Surrogate-model predictions

We ran surrogate r2SCAN+rVV10 on P42/mnm Ti2N(210) on Immm Ti3B4(001) and found that its W_sep is 3.2 J m-2.
We ran surrogate r2SCAN+rVV10 on hafnium oxide (10-1) (P21/c) on lithium chloride (100) (Fm-3m) and found that its W_sep is 0.6 J m-2.
We ran surrogate r2SCAN+rVV10 on LaGa2 (10-12) (P6/mmm) on gold (100) (Fm-3m) and found that its W_sep is 2.7 J m-2.
We ran surrogate r2SCAN+rVV10 on Co2FeAl (110) (Fm-3m) on calcium zirconate (001) (Pnma) (remark: this method failed a lab check: work of separation) and found that its W_sep is 1.5 J m-2.
We ran surrogate r2SCAN+rVV10 on AuSn (10-10) (P63/mmc) on Na3AgO2 (001) (Ibam) (remark: this method failed a lab check: work of separation) and found that its W_sep is 0.9 J m-2.
We ran surrogate r2SCAN+rVV10 on a film of cobalt (0001) on TiAl-ended Ti3AlC (111) (remark: this method has passed no lab check, and failed one on pairs that react) and found that its W_sep is 4.7 J m-2.
When indium bismuthide (001) (P4/nmm) on palladium monogermanide (101) (Pnma) is calculated with surrogate r2SCAN+rVV10, the W_sep is 1 J m-2.
We ran surrogate r2SCAN+rVV10 on Ti5Si4 (001) (P41212) on Ti3AlC (100) (Pm-3m) and found that its W_sep is 3.6 J m-2.
When Zr3Al3C5 (0001) (P63/mmc) on tantalum hemicarbide (01-11) (P-3m1) is calculated with surrogate r2SCAN+rVV10, the W_sep is 2.9 J m-2.
When Ru7B3 (11-20) (P63mc) on HfRu (110) (Pm-3m) is calculated with surrogate r2SCAN+rVV10, the W_sep is 5.3 J m-2.
We ran surrogate r2SCAN+rVV10 on Hf2Ge (211) (I4/mcm) on Ge4As2Te7 (0001) (R-3m) (remark: this method failed a lab check: work of separation) and found that its W_sep is 1.5 J m-2.
When a film of gold (111) on B-ended magnesium diboride (10−14) is calculated with surrogate r2SCAN+rVV10 (remark: this method has passed no lab check, and failed one on pairs that react), the W_sep is 2.2 J m-2.
When P42/mnm TiO2(110) on Immm Sr2PdO3(001) is calculated with surrogate r2SCAN+rVV10, the W_sep is 0.8 J m-2.
When Fm-3m ErSb(100) on Fm-3m HfO2(111) is calculated with surrogate r2SCAN+rVV10 (remark: this method failed a lab check: work of separation), the W_sep is 0.7 J m-2.
We ran surrogate r2SCAN+rVV10 on iridium (100) (Fm-3m) on zinc gallium selenide (100) (I-4) (remark: this method failed a lab check: work of separation) and found that its W_sep is 2.6 J m-2.
When magnesium metavanadate (001) (C2/m) on silver oxide (110) (Pn-3m) is calculated with surrogate r2SCAN+rVV10, the W_sep is 0.7 J m-2.